Learned estimates of DFT results for real and hypothetical materials

C$_{13}$H$_{12}$BrN$_{3}$O$_{4}$ [Cc, #9] was studied in an ML model of an optimally tuned hybrid with spin-orbit coupling, where its predicted E$_{gap}$ equals 4.5 eV.

Within ML-DFT (r2SCAN), W-B-Si amorphous alloy (11 at.% B and 9 at.% Si, balance W) (remark: a learned potential made the glass; the modulus is about 15% above a fully relaxed glass's) is found to have a Young's modulus of 242 GPa.

The (111) surface plane of CrMo$_{2}$W$_{6}$ [Fmmm, #69] was studied in ML-r2SCAN+rVV10, where its E$_{vac}$ − E$_{F}$ equals 4.4 eV.

Within ML-DFT (r2SCAN), the (100) surface plane of Pd$_{2}$Te$_{2}$Se [P2$_{1}$/m, #11] is found to have a surface formation energy of 0.2 J/m2.

amorphous W$_{0.65}$Al$_{0.24}$Ni$_{0.11}$ was studied in ML-DFT (r2SCAN) (remark: a learned potential made the glass), where its volumetric mass density equals 14.5 g/cm³.

NbPd$_{3}$(001)/ZnIn$_{2}$Te$_{4}$(100), coincidence cell 3 was studied in ML-r2SCAN+rVV10 with HSE06 band edges (remark: this method failed a lab check), where its Schottky barrier Φ$_{n}$ equals 1.0 eV.

crystalline HfNbN2 on amorphous ZrO2 was studied in ML-DFT (r2SCAN) (remark: a learned potential made the glass; this method failed a lab check), where its gate electrode EWF equals 3.8 eV.

Within ML-r2SCAN with HSE06 band edges, WRh3 on GaN(10-10) (remark: this method failed a lab check) is found to have a Schottky barrier Φ$_{n}$ of 1.3 eV.